Surrogate-model predictions

{"formula": "SiC", "sg": "F-43m", "case": "Sr migration by the vacancy mechanism, 3C, on Si's site, paired with a vacancy of Si, charge 0", "xc": "ML-estimated HSE06", "migration barrier [eV]": 5.48}